Output of a DFT surrogate for possibly hypothetical materials (not simulated directly):

According to ML-r²SCAN with HSE06 band edges, a Zr₃Au/AlN(101̄0) stack (remark: this method failed a lab check) has an n-type Schottky barrier of 2.43 eV.
According to an ML model of a dielectric-dependent hybrid+SOC, β-Al0.75In0.25GaO3/β-Al1.5In0.5O3 on β-Ga2O3(001) (remark: this method failed a lab check) has a band offset VBM(first layer) − VBM(second layer) of 0.23 eV.